{"formula": "BaPdZn", "sg": "P-6m2", "xc": "ML-r2SCAN meta-GGA", "vibrational Helmholtz free energy at 200 K [meV/atom]": -24}
{"formula": "Mg2Se3", "sg": "C2/c, #15", "xc": "ML-r2SCAN+rVV10", "vibrational Helmholtz free energy at 200 K [meV/atom]": 6}
{"formula": "CoPO4", "sg": "P3_121, #152", "xc": "ML-r2SCAN+U", "vibrational Helmholtz free energy at 200 K [meV/atom]": 78}
{"formula": "SrAl5GeAs3O15", "sg": "P-1, #2", "xc": "ML-r2SCAN+U", "vibrational Helmholtz free energy at 200 K [meV/atom]": 72}
{"formula": "NaRa2IO6", "sg": "Fm-3m, #225", "xc": "ML-r2SCAN meta-GGA", "vibrational Helmholtz free energy at 200 K [meV/atom]": 40}
{"formula": "LaSb3S6", "sg": "P2_1/m, #11", "xc": "ML-r2SCAN+rVV10", "vibrational Helmholtz free energy at 200 K [meV/atom]": 5}
{"formula": "RaSn3O4F6", "sg": "Pbca", "xc": "ML-r2SCAN meta-GGA", "vibrational Helmholtz free energy at 200 K [meV/atom]": 42}
{"formula": "alpha-CdCrO4", "xc": "ML-r2SCAN meta-GGA", "vibrational Helmholtz free energy at 200 K [meV/atom]": 57}